# Learned estimates of DFT results (not first-principles results)

* Ga4Te3 (Pnnm, orthorhombic): ML-r2SCAN+rVV10 mean phonon frequency 119 cm-1
* Y2SiO5 (C2/c, monoclinic): ML-r²SCAN mean phonon frequency 411 cm-1
* SnHgAg2Se3S (Cm, monoclinic): ML-r2SCAN+rVV10 mean phonon frequency 126 cm-1
* GaO2 (P-1): ML-r2SCAN+rVV10 mean phonon frequency 399 cm-1